Values estimated by a neural network for materials that may not exist:

According to ML-r²SCAN+U, SrCd3Ti4O12 [Im-3, no. 204] (remark: without LO-TO splitting) has an ω_max(Γ) of 750 cm^-1.
According to ML-r2SCAN meta-GGA, Ca2MgRhO6 [Pmn21, no. 31] has a valence-band hole effective mass of 5.4 m_0.
At the ML-r2SCAN meta-GGA level, a (10-10) slab of Sc4SiC2 [P63/mmc, no. 194] shows a vacuum work function of 3.06 eV.
According to ML-r²SCAN+rVV10, LiTa28Al7Te31 [Pbam, no. 55] has an estimated bandgap of 0.00 eV.